A fitted model's guesses for materials that may not exist

ML-DFT-r2SCAN predicts that a dilute Al dopant in zirconium in P6_3/mmc, No. 194 has a solution energy E_sol (elemental solute reference) of -0.83 eV.